Estimated by a model fitted to DFT

Crystal & Space group & System & Functional & Remark & Result \\
\hline
monoclinic hafnia & P2$_{1}$/c, #14 & ($\mathrm{P_{O}}$ + $\mathrm{K_{i}}$) complex & ML-HSE & shallow levels aren't counted & (2+/0) transition level above the valence band 2.28 eV \\
zinc-blende GaAs & F-43m & interstitial H next to interstitial N & estimated HSE & - & E$_{b}$ ($\mathrm{H_{i}}^{•}$ + $\mathrm{N_{i}}$′ ⇌ ($\mathrm{H_{i}}$-$\mathrm{N_{i}}$)$^{×}$, positive = bound) 1.93 eV \\
h-BN & P63/mmc & Nb on B's site next to interstitial H & ML-HSE & - & E$_{b}$ (neutral pair from neutral constituents, positive = bound) 3.2 eV \\
2H-MoS2 & P63/mmc & Ti on Mo's site next to Ti on Mo's site & ML-estimated HSE & shallow levels aren't counted & (2−/3−) triple acceptor level above the valence band 1.26 eV \\
hexagonal gallium(III) nitride & P6$_{3}$mc, #186 & migration of the $\mathrm{Nb_{Ga}}$–$\mathrm{V_{Ga}}$ pair, wurtzite, -1 charge state & ML-predicted r²SCAN & - & migration barrier 2.72 eV \\
cubic zinc(II) selenide & F$\bar{4}$3m, #216 & migration of the $\mathrm{Te_{Se}}$–$\mathrm{V_{Se}}$ pair, zinc-blende, +2 charge state & ML-predicted r²SCAN & - & migration barrier 1.76 eV \\
3C-silicon carbide & F$\bar{4}$3m, #216 & ($\mathrm{Sn_{C}}$ + $\mathrm{N_{i}}$) complex & estimated HSE & shallow levels aren't counted & (2+/+) double donor level above the valence band 0.62 eV \\
diamond cubic silicon & Fd$\bar{3}$m, #227 & chlorine in an interstitial position paired with vanadium in an interstitial position & ML-predicted HSE & - & E$_{b}$ ($\mathrm{Cl_{i}}^{×}$ + $\mathrm{vanadium_{i}}^{×}$ ⇌ ($\mathrm{Cl_{i}}$-$\mathrm{vanadium_{i}}$)$^{×}$, positive = bound) 1.41 eV \\
α-quartz silicon dioxide & P3$_{2}$21, #154 & ($\mathrm{Sn_{Si}}$ + $\mathrm{K_{i}}$) complex & estimated HSE & shallow levels aren't counted & (+/−) transition level above the valence band 4.98 eV \\
cubic scandia & Ia$\bar{3}$, #206 & $\mathrm{Be_{i}}$ diffusion, bixbyite, +2 charge state & surrogate r²SCAN & - & migration barrier 1.91 eV \\
cubic zinc sulphide & - & ($\mathrm{Sc_{Zn}}$ + $\mathrm{V_{S}}$) complex & estimated HSE & - & E$_{b}$ (p-type limit, E$_{F}$ = E$_{v}$, positive = bound) -0.91 eV \\
periclase (magnesia) & - & ($\mathrm{V_{Mg}}$ + $\mathrm{V_{Mg}}$) complex & surrogate HSE & shallow levels aren't counted & (2−/3−) triple acceptor level above the valence band 2.05 eV \\
cubic diamond (carbon) & - & ($\mathrm{Mg_{C}}$ + $\mathrm{F_{i}}$) complex & ML-HSE & - & E$_{b}$ (neutral pair from neutral constituents, positive = bound) 4.57 eV \\
alpha-Al2O3 & R-3c & Ba on Al's site next to interstitial Fe & surrogate HSE & shallow levels aren't counted & (0/−) acceptor level above the valence band 5.46 eV \\
wurtzite aluminum nitride & P6$_{3}$mc, #186 & ($\mathrm{Ge_{Al}}$ + $\mathrm{Mn_{Al}}$) complex & ML-HSE & shallow levels aren't counted & (2+/+) double donor level below the conduction band 4.8 eV \\
beta-gallium(III) oxide & - & barium atom occupying a gallium lattice site paired with vanadium in an interstitial position & ML-HSE & - & E$_{b}$ (neutral pair from neutral constituents, positive = bound) 3.44 eV \\